ML-r2SCAN+rVV10 predicts that amorphous aluminum hafnium oxynitride (Hf/(Al+Hf) = 0.18, N/(N+O) = 0.3) (remark: a learned potential made the glass) has a formation energy of -2.7 eV atom⁻¹.

ML-r2SCAN+rVV10 predicts that a-Fe0.16Si0.64O0.09H0.11 (ρ = 1.570 g/cm³) (remark: a learned potential made the glass) has a formation energy of -0.1 eV atom⁻¹.

ML-r2SCAN+rVV10 predicts that amorphous Sn92S8 oxide (remark: a learned potential made the glass) has a formation energy of -1.7 eV atom⁻¹.

ML-r2SCAN+rVV10 gives a-Si0.86Zr0.11Ge0.03O2 (remark: a learned potential made the glass) a formation energy of -3.0 eV atom⁻¹.

ML-r2SCAN+rVV10 predicts that amorphous Zr57Ti24B11Y8 oxide (remark: a learned potential made the glass) has a formation energy of -3.5 eV atom⁻¹.

ML-r2SCAN+rVV10 gives a-Zn0.46Te0.35Hf0.12Ga0.07O1.505 (remark: a learned potential made the glass) a formation energy of -1.8 eV atom⁻¹.

ML-r2SCAN+rVV10 predicts that a-Zn0.36Al0.31Ge0.23P0.1O1.535 (remark: a learned potential made the glass) has a formation energy of -2.3 eV atom⁻¹.

ML-r2SCAN meta-GGA predicts that a-P0.72N0.28 (remark: a learned potential made the glass) has a formation energy of -0.2 eV atom⁻¹.

ML-r2SCAN meta-GGA gives Co0.79Zr0.09P0.12 amorphous alloy (remark: a learned potential made the glass) a formation energy of -0.1 eV atom⁻¹.

ML-r2SCAN+rVV10 gives a-Ta0.83Te0.17O2.42 (remark: a learned potential made the glass) a formation energy of -2.7 eV atom⁻¹.

ML-r2SCAN+rVV10 gives a-Si0.52O0.4H0.08 (ρ = 2.329 g/cm³) (remark: a learned potential made the glass) a formation energy of -1.3 eV atom⁻¹.

ML-r2SCAN+rVV10 predicts that amorphous Fe65Y27La8 oxide (remark: a learned potential made the glass) has a formation energy of -2.8 eV atom⁻¹.

ML-r2SCAN+rVV10 gives a-Hf0.6W0.32La0.05Zr0.03O2.295 (remark: a learned potential made the glass) a formation energy of -3.1 eV atom⁻¹.

ML-r2SCAN+rVV10 predicts that a-La0.83Y0.17O1.5 (remark: a learned potential made the glass) has a formation energy of -3.7 eV atom⁻¹.

ML-r2SCAN+rVV10 predicts that a-Al0.79Ta0.12La0.09O1.62 (remark: a learned potential made the glass) has a formation energy of -3.3 eV atom⁻¹.

ML-r2SCAN+rVV10 predicts that a-Al0.5Si0.29P0.21O1.855 (remark: a learned potential made the glass) has a formation energy of -2.9 eV atom⁻¹.

ML-r2SCAN+rVV10 predicts that a-Ge0.27Si0.4Se0.33 (remark: a learned potential made the glass) has a formation energy of -0.1 eV atom⁻¹.

ML-r2SCAN+rVV10 predicts that a-Zr0.9Zn0.1O1.9 (remark: a learned potential made the glass) has a formation energy of -3.5 eV atom⁻¹.

ML-r2SCAN+rVV10 gives amorphous tantalum niobium silicon oxynitride (Nb/(Ta+Nb+Si) = 0.3, Si/(Ta+Nb+Si) = 0.27, N/(N+O) = 0.26) (remark: a learned potential made the glass) a formation energy of -2.5 eV atom⁻¹.

ML-r2SCAN+rVV10 gives a-Ga0.56Te0.18Se0.26 (remark: a learned potential made the glass) a formation energy of -0.4 eV atom⁻¹.

ML-r2SCAN+rVV10 gives a-Ge0.26Si0.26Se0.48 (remark: a learned potential made the glass) a formation energy of -0.2 eV atom⁻¹.

ML-r2SCAN+rVV10 gives amorphous Ge28As41Se28Sb3 (remark: a learned potential made the glass) a formation energy of 0.0 eV atom⁻¹.

ML-r2SCAN meta-GGA predicts that Pt0.82Ga0.12Ti0.06 amorphous alloy (remark: a learned potential made the glass) has a formation energy of -0.4 eV atom⁻¹.

ML-r2SCAN+rVV10 gives amorphous silicon barium oxynitride (Ba/(Si+Ba) = 0.16, N/(N+O) = 0.66) (remark: a learned potential made the glass) a formation energy of -1.7 eV atom⁻¹.